Surrogate-model predictions

When a pair made of a substitutional calcium impurity at the zirconium site and a substitutional lanthanum impurity at the zirconium site in ordered Hf<sub>0.5</sub>Zr<sub>0.5</sub>O<sub>2</sub> (Pc, No. 7) (chemically ordered alloy) is calculated with estimated HSE, the binding energy E<sub>b</sub> (Ca<sub>Zr</sub> (q = 0) + La<sub>Zr</sub> (q = +2) -> (Ca<sub>Zr</sub>-La<sub>Zr</sub>) (q = +2), > 0 is attractive) is 0.65 eV.
We ran ML-HSE on a pair made of copper at an interstitial site and nickel at an interstitial site in sapphire (Al<sub>2</sub>O<sub>3</sub>) and found that its binding energy E<sub>b</sub> (E<sub>F</sub> at the VBM, > 0 is attractive) is -2.45 eV.
We ran estimated HSE on Lu on Si's site next to Zr on Si's site in α-quartz SiO2 (P3221) and found that its binding energy E<sub>b</sub> (Lu<sub>Si</sub> (q = -1) + Zr<sub>Si</sub> (q = 0) -> (Lu<sub>Si</sub>-Zr<sub>Si</sub>) (q = -1), > 0 is attractive) is -0.15 eV.
We ran estimated HSE on interstitial Cr next to interstitial O in hexagonal La2O3 (P-3m1) and found that its binding energy E<sub>b</sub> (Cr<sub>i</sub> (q = +2) + O<sub>i</sub> (q = 0) -> (Cr<sub>i</sub>-O<sub>i</sub>) (q = +2), > 0 is attractive) is 0.81 eV.
When a pair made of gallium on the arsenic site and vanadium at an interstitial site in ZB GaAs is calculated with estimated HSE, the binding energy E<sub>b</sub> (Ga<sub>As</sub> (q = -1) + vanadium<sub>i</sub> (q = +2) -> (Ga<sub>As</sub>-vanadium<sub>i</sub>) (q = +1), > 0 is attractive) is 1.47 eV.
When a pair made of a substitutional copper impurity at the hafnium site and a substitutional tungsten impurity at the hafnium site in monoclinic HfO<sub>2</sub> (P2<sub>1</sub>/c, No. 14) is calculated with ML-predicted HSE, the binding energy E<sub>b</sub> (E<sub>F</sub> at midgap, > 0 is attractive) is 1.45 eV.
When a pair made of a substitutional beryllium impurity at the gallium site and a substitutional titanium impurity at the zinc site in ZnGaInO<sub>4</sub> (P2/m, No. 10) (chemically ordered alloy) is calculated with surrogate HSE, the binding energy E<sub>b</sub> (Be<sub>Ga</sub> (q = 0) + Ti<sub>Zn</sub> (q = +2) -> (Be<sub>Ga</sub>-Ti<sub>Zn</sub>) (q = +2), > 0 is attractive) is 0.13 eV.
We ran ML-predicted HSE on Pt on Si's site next to interstitial Cu in diamond cubic Si (Fd-3m) and found that its binding energy E<sub>b</sub> (Pt<sub>Si</sub> (q = -1) + Cu<sub>i</sub> (q = 0) -> (Pt<sub>Si</sub>-Cu<sub>i</sub>) (q = -1), > 0 is attractive) is 1.05 eV.
We ran ML-predicted HSE on a pair made of a substitutional nitrogen impurity at the oxygen site and a substitutional niobium impurity at the germanium site in alpha-quartz GeO<sub>2</sub> (P3<sub>1</sub>21, No. 152) and found that its binding energy E<sub>b</sub> (N<sub>O</sub> (q = 0) + Nb<sub>Ge</sub> (q = +1) -> (N<sub>O</sub>-Nb<sub>Ge</sub>) (q = +1), > 0 is attractive) is -0.07 eV.
When a pair made of a substitutional oxygen impurity at the nitrogen site and chlorine at an interstitial site in w-AlN is calculated with ML-estimated HSE, the binding energy E<sub>b</sub> (O<sub>N</sub> (q = +1) + Cl<sub>i</sub> (q = 0) -> (O<sub>N</sub>-Cl<sub>i</sub>) (q = +1), > 0 is attractive) is 0.6 eV.
We ran ML-predicted HSE on a pair made of a substitutional germanium impurity at the zirconium site and a substitutional lithium impurity at the zirconium site in monoclinic ZrO<sub>2</sub> and found that its binding energy E<sub>b</sub> (E<sub>F</sub> at the CBM, > 0 is attractive) is -0.63 eV.
When Re on Be's site next to Ti on Be's site in wurtzite BeO (P63mc) is calculated with ML-predicted HSE, the binding energy E<sub>b</sub> (Re<sub>Be</sub> (q = -2) + Ti<sub>Be</sub> (q = 0) -> (Re<sub>Be</sub>-Ti<sub>Be</sub>) (q = -2), > 0 is attractive) is 1.56 eV.
We ran ML-predicted HSE on a pair made of a substitutional yttrium impurity at the gallium site and hydrogen at an interstitial site in hexagonal GaN and found that its binding energy E<sub>b</sub> (Y<sub>Ga</sub> (q = 0) + H<sub>i</sub> (q = -1) -> (Y<sub>Ga</sub>-H<sub>i</sub>) (q = -1), > 0 is attractive) is 0.55 eV.
When a pair made of hydrogen at an interstitial site and potassium at an interstitial site in beta-Ga<sub>2</sub>O<sub>3</sub> (C2/m, No. 12) is calculated with estimated HSE, the binding energy E<sub>b</sub> (H<sub>i</sub> (q = +1) + K<sub>i</sub> (q = +1) -> (H<sub>i</sub>-K<sub>i</sub>) (q = +2), > 0 is attractive) is -0.21 eV.
When a pair made of a substitutional niobium impurity at the cadmium site and the tellurium vacancy in zinc-blende CdTe (F-43m, No. 216) is calculated with ML-HSE, the binding energy E<sub>b</sub> (Nb<sub>Cd</sub> (q = +1) + V<sub>Te</sub> (q = +2) -> (Nb<sub>Cd</sub>-V<sub>Te</sub>) (q = +3), > 0 is attractive) is -0.51 eV.
When N on Ge's site next to Te on Ge's site in diamond-cubic Ge (Fd-3m) is calculated with surrogate HSE, the binding energy E<sub>b</sub> (neutral defects, > 0 is attractive) is 2.14 eV.
When a pair made of a substitutional magnesium impurity at the molybdenum site and a substitutional zinc impurity at the molybdenum site in 2H-MoS<sub>2</sub> is calculated with ML-HSE, the binding energy E<sub>b</sub> (E<sub>F</sub> at the VBM, > 0 is attractive) is 1.18 eV.
We ran surrogate HSE on P on Te's site next to interstitial C in ZnTe (F-43m) and found that its binding energy E<sub>b</sub> (P<sub>Te</sub> (q = -1) + C<sub>i</sub> (q = 0) -> (P<sub>Te</sub>-C<sub>i</sub>) (q = -1), > 0 is attractive) is 0.8 eV.
We ran estimated HSE on a pair made of an indium substitutional and a potassium substitutional in C (Fd-3m, No. 227) and found that its binding energy E<sub>b</sub> (neutral defects, > 0 is attractive) is 6.31 eV.
When a pair made of a substitutional indium impurity at the zinc site and a substitutional magnesium impurity at the zinc site in sphalerite ZnSe is calculated with ML-predicted HSE, the binding energy E<sub>b</sub> (In<sub>Zn</sub> (q = +1) + Mg<sub>Zn</sub> (q = 0) -> (In<sub>Zn</sub>-Mg<sub>Zn</sub>) (q = +1), > 0 is attractive) is 0.05 eV.
We ran ML-estimated HSE on Cr on Si's site next to Ge on Si's site in 3C-SiC (F-43m) and found that its binding energy E<sub>b</sub> (E<sub>F</sub> at the VBM, > 0 is attractive) is -0.08 eV.
When a pair made of a substitutional aluminum impurity at the silicon site and a substitutional sulfur impurity at the oxygen site in zircon (ZrSiO<sub>4</sub>) is calculated with estimated HSE, the binding energy E<sub>b</sub> (Al<sub>Si</sub> (q = -1) + S<sub>O</sub> (q = 0) -> (Al<sub>Si</sub>-S<sub>O</sub>) (q = -1), > 0 is attractive) is 0.06 eV.
When a pair made of a substitutional beryllium impurity at the silicon site and the germanium vacancy in zinc-blende Si<sub>0.5</sub>Ge<sub>0.5</sub> (chemically ordered alloy) is calculated with ML-estimated HSE, the binding energy E<sub>b</sub> (Be<sub>Si</sub> (q = -2) + V<sub>Ge</sub> (q = 0) + 2 h⁺ -> (Be<sub>Si</sub>-V<sub>Ge</sub>) (q = 0), > 0 is attractive) is 1.14 eV.
When Si on O's site next to Zn on Al's site in rhombohedral LaAlO3 (R-3c) is calculated with ML-HSE, the binding energy E<sub>b</sub> (Si<sub>O</sub> (q = +4) + Zn<sub>Al</sub> (q = -1) -> (Si<sub>O</sub>-Zn<sub>Al</sub>) (q = +3), > 0 is attractive) is 1.72 eV.